Approximate values from a learned model for materials that may not exist (not simulated directly).

1. monoclinic Cu2Al2SeS3 (No. 5), N atom occupying a S lattice site (N_S): ML-r2SCAN with HSE06 band edges (remark: further charges may be stable) E(0/1-) - E_VBM 0.71 eV
2. Sn2Nb2O6F (Pm-3): ML-r2SCAN predicted E_gap 0.00 eV
3. N solute in Cu at 500 K: ML-r2SCAN free energy of grain boundary segregation -0.64 eV
4. HfSi/diamond(100) stack: ML-r2SCAN with HSE06 band edges (remark: this method failed a lab check) ΦBn 3.96 eV
5. triclinic BaAl2HfO6 (No. 2): ML-r2SCAN (remark: without LO-TO splitting) highest phonon wavenumber at q = 0 (without LO–TO splitting) 875 cm^-1
6. InAs1−xSbx (x = 0.1875)/InP interface, strained to InP (001): ML-HSE06+SOC (remark: this method failed a lab check) conduction-band offset (InP minus InAs0.8125Sb0.1875) 0.43 eV
7. a-In0.38Ge0.42S0.2: ML-r2SCAN with HSE06's shift (remark: a learned potential made the glass; this method failed a lab check) predicted Tauc gap energy ET 0.29 eV
8. monoclinic Zr8C5Ta4 (No. 12), (311) surface plane: ML-r2SCAN work function 3.69 eV
9. rhombohedral Na2MgB4 (No. 166), (01-18) surface plane: ML-r2SCAN work function 2.90 eV
10. monoclinic Be2AmTi2O7 (No. 8): ML-HSE06 predicted E_gap 0.98 eV
11. triclinic Li4In4Te7Se (No. 1): ML-HSE06 predicted E_gap 2.29 eV
12. TiC(100)/monolayer ZrSe2 junction: ML-r2SCAN+rVV10 with HSE06 band edges (remark: this method failed a lab check) ΦBn 0.25 eV